Machine-learning estimates (not calculations):

According to ML-r²SCAN, monoclinic Sr3NbO6 (No. 12) has an intraband plasma frequency of 0.78 eV.